ML-r²SCAN predicts that SiB4O8 [Pba2] has a mean lattice thermal conductivity with one isotope of each element at 300 K by the Boltzmann equation in r2SCAN of 47 W/(m K).
ML-r2SCAN+rVV10 gives the (102) surface of BaSrCa2Te4 [P2/m] an ionization energy of 4.67 eV.
ML-HSE predicts that LiI [Cmcm] has an estimated band gap of 5.24 eV.
ML-r²SCAN predicts that Sr6ZrIn3AsSe11 [Cm] (at T = 300 K) has an isotopically pure lattice thermal conductivity of 0.94 W/(m K).
ML-r²SCAN gives TmCrGe(10-10) [P-62m] a work function of 3.38 eV.
ML-HSE06 + spin-orbit coupling predicts that AlAs0.6875Sb0.3125/In0.125Al0.875As0.875P0.125 on AlAs0.9375Sb0.0625(001) (remark: this method failed a lab check) has an electron barrier from the first layer into the second of 0.01 eV.
ML-r2SCAN+rVV10 gives a neutral vacancy on the Se sublattice (VSe) in K3Si4Se8 [C2/m] (Se-rich growth conditions) a defect formation energy of 1.68 eV.
an ML model of the study of a defect (r2SCAN+rVV10, against HSE06's band edges) gives a F interstitial (F_i) in Y2Ga4Bi3N3 [I-42d] (remark: further charges may be stable) a defect's formation energy in mid-gap, under the growth that favours it of 1.26 eV.